# Learned estimates of DFT results for real and hypothetical materials (not simulated directly)

ML-DFT-HSE06 gives K2Sb2S3 in R-3m a predicted band gap of 1.10 eV.

ML-DFT-HSE06 gives the potassium silver strontium iodide K2Ag2SrI6 in C2/m a predicted band gap of 3.71 eV.

ML-DFT-HSE06 predicts that Li3As in P63/mmc has a predicted band gap of 1.25 eV.

ML-DFT-HSE06 predicts that the scandium rhodium iridium boride ScRhIr2B2 in Cmmm has a predicted band gap of 0.00 eV.

ML-HSEsol gives CaNb2Bi2PbO11 in P-1 a predicted band gap of 2.85 eV.

ML-DFT-HSE06 predicts that the thallium scandium gallium chloride Tl2ScGaCl6 in R3m has a predicted band gap of 3.73 eV.

ML-DFT-HSE06 gives Ca2La8Cr5Mo5O30 in P-1 a predicted band gap of 1.48 eV.

ML-DFT-HSE06 gives the sodium iron fluoride NaFe2F6 in P42nm a predicted band gap of 1.39 eV.

ML-DFT-HSE06 gives the nickel vanadium oxide NiV11O18 in P1 a predicted band gap of 1.21 eV.

ML-DFT-HSE06 gives CaMnSb2S4I2 in C2/m a predicted band gap of 2.30 eV.

ML-DFT-HSE06 gives CaI2 in Pbca a predicted band gap of 4.83 eV.

ML-HSE06+D3 predicts that the lanthanum lutetium beryllium sulfide La3LuBeS7 in P-1 has a predicted band gap of 2.63 eV.

ML-DFT-HSE06 predicts that the magnesium beryllium antimonide Mg2BeSb2 in I-42d has a predicted band gap of 0.97 eV.

ML-DFT-HSE06 predicts that CaRh4Cu in P-6m2 has a predicted band gap of 0.00 eV.

ML-DFT-HSE06 predicts that Hf4In2Si2BiC3 in R3m has a predicted band gap of 0.00 eV.

ML-DFT-HSE06 gives the cesium scandium protactinium sulfide Cs2Sc2PaS6 in C2/m a predicted band gap of 1.71 eV.

ML-DFT-HSE06 gives the cadmium hydride CdH2 in Cmce a predicted band gap of 2.03 eV.

ML-DFT-HSE06 predicts that CaNiZrO(PO4)2 in Pmc21 has a predicted band gap of 4.91 eV.

ML-DFT-HSE06 gives Bi2Te2S2O11 in P21/c a predicted band gap of 4.62 eV.

ML-DFT-HSE06 gives FeIn2SiSe6 in P21212 a predicted band gap of 2.01 eV.

ML-DFT-HSE06 predicts that LuAgS2 in I41/amd has a predicted band gap of 1.84 eV.

ML-DD-r2SCANH predicts that the sodium vanadium gallium fluoride Na3V3GaF21 in I4/m has a predicted band gap of 8.11 eV.

ML-DFT-HSE06 gives the sodium samarium selenide NaSmSe2 in R-3m (remark: 4f levels left out) a predicted band gap of 2.56 eV.

ML-PBE0 predicts that the potassium strontium beryllium antimonide K2SrBeSb2 in Pmc21 has a predicted band gap of 1.76 eV.